Surrogate-model predictions

Crystal & Theory & Remark & Result \\
\hline
bcc Na(110) on cubic YSb(100) & ML-predicted r2SCAN+rVV10 & - & work per unit area to separate the interface into two free surfaces 0.6 J m-2 \\
cubic HfO2(110) on tetragonal MgH2(110) & ML-predicted r2SCAN+rVV10 & - & work per unit area to separate the interface into two free surfaces 1.2 J m-2 \\
cubic Rb2Se(111) on monoclinic ScAl3N4(010) [wurtzite (11-20)] & ML-predicted r2SCAN+rVV10 & - & work per unit area to separate the interface into two free surfaces 0.5 J m-2 \\
WC-type MoP(10-10) on cubic PdCu3(110) & ML-predicted r2SCAN+rVV10 & - & work per unit area to separate the interface into two free surfaces 3 J m-2 \\
hexagonal BN(0001) on orthorhombic Ca3VN3(010) & ML-predicted r2SCAN+rVV10 & - & work per unit area to separate the interface into two free surfaces 0.4 J m-2 \\
hexagonal Ru(10-10) on tetragonal GeO2(101) & ML-predicted r2SCAN+rVV10 & this method failed a lab check: work of separation & work per unit area to separate the interface into two free surfaces 2.6 J m-2 \\
cubic SrPd2(110) on TaN(10-11) [P-62m] & ML-predicted r2SCAN+rVV10 & - & work per unit area to separate the interface into two free surfaces 2.5 J m-2 \\
hexagonal NbSe2(0001) on rhombohedral B6P(01-12) & ML-predicted r2SCAN+rVV10 & this method failed a lab check: work of separation & work per unit area to separate the interface into two free surfaces 1.4 J m-2 \\
monoclinic Li3TaO4(001) on cubic CrN(100) & ML-predicted r2SCAN+rVV10 & - & work per unit area to separate the interface into two free surfaces 2.9 J m-2 \\
bcc Ta(100) on cubic TmAu(100) & ML-predicted r2SCAN+rVV10 & - & work per unit area to separate the interface into two free surfaces 3.5 J m-2 \\
stannite Cu2CdGeTe4(110) on cubic SnF3(110) & ML-predicted r2SCAN+rVV10 & - & work per unit area to separate the interface into two free surfaces 0.3 J m-2 \\
cubic Na2S(110) on orthorhombic K2Se3(110) & ML-predicted r2SCAN+rVV10 & - & work per unit area to separate the interface into two free surfaces 0.4 J m-2 \\
cubic HoTl(100) on cubic PbSe(100) & ML-predicted r2SCAN+rVV10 & this method failed a lab check: work of separation & work per unit area to separate the interface into two free surfaces 1.9 J m-2 \\
hexagonal NbN(10-10) on zinc-blende AlSb(111)B & ML-predicted r2SCAN+rVV10 & this method failed a lab check: work of separation & work per unit area to separate the interface into two free surfaces 0.9 J m-2 \\
rhombohedral RbIO3(11-20) on rhombohedral BiAlO3(11-20) & ML-predicted r2SCAN+rVV10 & - & work per unit area to separate the interface into two free surfaces 0.9 J m-2 \\
monoclinic Y2SiO5(11-1) on rhombohedral KLaTe2(0001) & ML-predicted r2SCAN+rVV10 & - & work per unit area to separate the interface into two free surfaces 0.7 J m-2 \\
La(001) on Ga2O3(0001) (corundum structure) & ML-predicted r2SCAN+rVV10 & this method failed a lab check: a work of adhesion's change between two substrates & reversible work per unit area to separate the interface into two free surfaces 2.7 J m-2 \\
tetragonal Sn(100) on cubic ScF3(110) & ML-predicted r2SCAN+rVV10 & this method failed a lab check: work of separation & work per unit area to separate the interface into two free surfaces 0.2 J m-2 \\
P213 RhSi(100) on Cmcm ZrSi2(010) & ML-predicted r2SCAN+rVV10 & - & work per unit area to separate the interface into two free surfaces 3.2 J m-2 \\
trigonal Er2O2Se(01-11) on orthorhombic Ca2Ge(001) & ML-predicted r2SCAN+rVV10 & - & work per unit area to separate the interface into two free surfaces 0.9 J m-2 \\
cubic HfRu(110) on orthorhombic BaPd(010) & ML-predicted r2SCAN+rVV10 & - & work per unit area to separate the interface into two free surfaces 2 J m-2 \\
CuAu(101)/OsO2(110) (rutile type) interface & ML-predicted r2SCAN+rVV10 & this method has passed no lab check, and failed one on pairs that react & reversible work per unit area to separate the interface into two free surfaces 1.6 J m-2 \\
rhombohedral PdCoO2(01-12) on hexagonal MoS2(0001) & ML-predicted r2SCAN+rVV10 & this method failed a lab check: work of separation & work per unit area to separate the interface into two free surfaces 0.7 J m-2 \\
Na(110) on TaN-ended TaN(10−11) (tungsten carbide structure) & ML-predicted r2SCAN+rVV10 & this method has passed no lab check, and failed one on pairs that react & reversible work per unit area to separate the interface into two free surfaces 1.2 J m-2 \\
1T-PtTe2(0001) on C15 NdMg2(111) & ML-predicted r2SCAN+rVV10 & - & work per unit area to separate the interface into two free surfaces 1.8 J m-2 \\
cubic ZrN(100) on MAX-phase Zr2InN(0001) & ML-predicted r2SCAN+rVV10 & - & work per unit area to separate the interface into two free surfaces 2.4 J m-2 \\
cubic Fe(111) on fcc Rh(100) & ML-predicted r2SCAN+rVV10 & - & work per unit area to separate the interface into two free surfaces 4.6 J m-2 \\
cubic DyH2(111) on ZrSi2-type HfGe2(010) & ML-predicted r2SCAN+rVV10 & - & work per unit area to separate the interface into two free surfaces 2.3 J m-2 \\
α2-Ti3Al(20-21) on hexagonal Cd(10-10) & ML-predicted r2SCAN+rVV10 & - & work per unit area to separate the interface into two free surfaces 2.5 J m-2 \\
cubic ScS(100) on cubic GaAs(110) & ML-predicted r2SCAN+rVV10 & this method failed a lab check: work of separation & work per unit area to separate the interface into two free surfaces 0.7 J m-2 \\
tetragonal YB4(100) on monoclinic CoGe(001) & ML-predicted r2SCAN+rVV10 & - & work per unit area to separate the interface into two free surfaces 2.9 J m-2 \\
rhombohedral LaAlO3(10-11) on orthorhombic BaI2(001) & ML-predicted r2SCAN+rVV10 & - & work per unit area to separate the interface into two free surfaces 0.9 J m-2 \\